Estimates, from a fitted model

Sample: Sn0.88Al0.12O2. Known ML-estimated bandgap: 4.1 eV.
Sample: Br2Co2O3Te. Known ML-estimated bandgap: 3.2 eV.